formula, space group, system, functional, activation energy for migration [eV]
apatite-type Ba5V3O12F, -, "Ba diffusing interstitially, ion charge: 1, path: the easiest", ML-r2SCAN on a learned potential's paths, 0.64
Sr3Ta2O7, I4/mmm, "Ta vacancy diffusion, path: the easiest", ML-r2SCAN on a learned potential's paths, 2.20
ScOF, P2/m, "Sc vacancy diffusion, ion charge: 1, path: the easiest", ML-HSE06 on a learned potential's paths, 2.13
SrPd2As2, I4/mmm, "Sr vacancy diffusion, path: the easiest", ML-r2SCAN on a learned potential's paths, 2.55
ZrTi2N3, Fddd, "N vacancy diffusion, path: the easiest", ML-r2SCAN on a learned potential's paths, 2.66
SrTiTeO5, C2/c, "Sr migration by the interstitial mechanism, charge: 2, path: the easiest", ML-HSE06 on a learned potential's paths, 0.86
α-YbAlB4, -, "B vacancy diffusion, path: the easiest", ML-r2SCAN on a learned potential's paths, 1.80
Li2SrGeO4, I-42m, "Li vacancy diffusion, ion charge: 3, path: the easiest", ML-r2SCAN on a learned potential's paths, 0.70
GaScSb2, I-42d, "Sc vacancy diffusion, ion charge: 3, path: the easiest", ML-r2SCAN+rVV10 on a learned potential's paths, 0.90
ScPtAs, Pnma, "Pt diffusing interstitially, path: the easiest", ML-r2SCAN on a learned potential's paths, 0.86
TaSc3S6, R3, "S vacancy diffusion, path: the easiest", ML-r2SCAN on a learned potential's paths, 1.53
AgNbP2Se6, P1, "Ag migration by the interstitial mechanism, charge: 1, path: the easiest", ML-HSE06 on a learned potential's paths, 0.42
RbMn2O(PO4)2, C2, "Rb migration by the vacancy mechanism, charge: 2, path: the easiest", ML-r2SCAN+U on a learned potential's paths, 1.25
LiBa4Ge2ON5, P-1, "Li migration by the vacancy mechanism, charge: 2, path: the easiest", ML-HSE06 on a learned potential's paths, 1.22
DyEuO3, Pnma, "O vacancy diffusion, ion charge: -2, path: the easiest", ML-r2SCAN on a learned potential's paths, 0.47
K5Co8S10, P21/c, "Co diffusing interstitially, ion charge: 1, path: the easiest", ML-HSE06 on a learned potential's paths, 0.80
YAg(SeO4)2, P1, "Y vacancy diffusion, ion charge: 2, path: the easiest", ML-HSE06 on a learned potential's paths, 2.03
WTa2, R-3m, "Ta vacancy diffusion, path: the easiest", ML-r2SCAN on a learned potential's paths, 1.25
Y2Mg3Tl3, P63/mcm, "Tl migration by the vacancy mechanism, path: the easiest", ML-r2SCAN on a learned potential's paths, 0.97
CaGa2SnN4, I-42m, "Ca diffusing interstitially, ion charge: 2, path: the easiest", ML-r2SCAN on a learned potential's paths, 0.93
Ca2Ti6O13, C2/m, "Ca migration by the interstitial mechanism, charge: 2, path: the easiest", ML-HSE06 on a learned potential's paths, 1.69
Cd2(TeO3)Cl2, Pccn, "Cd vacancy diffusion, ion charge: 2, path: the easiest", ML-r2SCAN+rVV10 on a learned potential's paths, 0.84
MgPdF6, R-3, "F migration by the vacancy mechanism, charge: -1, path: the easiest", ML-HSE06 on a learned potential's paths, 1.01
Ba5CaO6, C2/m, "Ba diffusing interstitially, ion charge: 2, path: the easiest", ML-r2SCAN on a learned potential's paths, 0.54